# Approximate values from a learned model (not first-principles results)

ML-HSE06+SOC run on GaAs0.9375P0.0625/In0.0625Al0.1875Ga0.75As0.5P0.5 on In0.0625Ga0.9375As(001) (remark: this method failed a lab check) finished: conduction band offset ΔEc (positive if lower in GaAs0.9375P0.0625) = 0.26 eV